Machine-learning estimates for materials that may not exist.

When InAs0.5625P0.4375/GaAs0.8125P0.0625Sb0.125 on InP(001) is calculated with ML-HSE06+SOC (remark: this method failed a lab check), the VBO (InAs0.5625P0.4375 − GaAs0.8125P0.0625Sb0.125) is -0.3 eV.